# ML estimates

- MoLaO₂N in I2₁2₁2₁, (103) slab: ML-r2SCAN meta-GGA ionization potential 3.6 eV
- TlCeSiS4 in P-1, (011) surface: ML-r2SCAN+rVV10 ionization potential 4.5 eV